Task: estimate the ML-r²SCAN result for crystalline Ti3ScC4 on an a-Al2O3 substrate (remark: a learned potential made the glass; this method failed a lab check).
Answer: EWF 3.6 eV

Q: What does ML-r²SCAN give for largely disordered AgOs on amorphous HfO2 (remark: a learned potential made the glass; this method failed a lab check)?
A: The EWF is 4.2 eV.